Si₂TeSe₂ [Cc] by ML-r2SCAN+rVV10 → bulk modulus 11.3 GPa
Sc-Cu-Zn compound Sc₃Cu₂Zn₇ [R3̄m] by ML-DFT (r2SCAN) → bulk modulus 101 GPa
V₄MgK₃P₇O₂₆ [Amm2] by ML-r2SCAN+U → bulk modulus 78 GPa
BaCaMnCu2As2O2 [I4mm] by ML-DFT (r2SCAN) → bulk modulus 81 GPa
barium actinium telluride BaAc₂Te₄ [Cmcm] by ML-r2SCAN+rVV10 → bulk modulus 36.7 GPa
Si₂₈La₄C₃₁ [P4̄3m] by ML-DFT (r2SCAN) → bulk modulus 203 GPa
La2MgAu4Zn3 [P-4m2] by ML-DFT (r2SCAN) → bulk modulus 87 GPa
niobium vanadium iridium germanide NbVIr₂Ge₂ [Pm] by ML-DFT (r2SCAN) → bulk modulus 205 GPa